IrReTa₆ (#200), (321)-oriented surface
functional: ML-r²SCAN
work function: 3.98 eV